Values estimated by a neural network for possibly hypothetical materials (not first-principles results).

Calculations on the InAlAs (In fraction 0.5)/ZnSSe (Se fraction 0.4375) interface, (001) orientation, at the in-plane lattice constant of GaAs with ML-HSE06 + SOC (remark: this method failed a lab check) yield a ΔE_v (In0.5Al0.5As relative to ZnS0.5625Se0.4375) of 1.04 eV.

Calculations on the SiGe (Ge fraction 0.75)/SiGe (Ge fraction 0.28125) interface, (110) orientation, at the in-plane lattice constant of Ge with ML-HSE06 + SOC (remark: this method failed a lab check) yield a ΔE_v (Si0.25Ge0.75 relative to Si0.71875Ge0.28125) of 0.26 eV.

Calculations on InAs0.625P0.375/Al0.125Ga0.875As0.1875Sb0.8125 on InP(001) with ML-HSE06 + SOC (remark: this method failed a lab check) yield a ΔE_v (InAs0.625P0.375 relative to Al0.125Ga0.875As0.1875Sb0.8125) of -0.69 eV.

With ML-HSE06 + SOC, we obtain for the GaAsP (P fraction 0.0625)/InP interface, (001) orientation, at the in-plane lattice constant of InP (remark: this method failed a lab check) a ΔE_v (GaAs0.9375P0.0625 relative to InP) of 0.60 eV.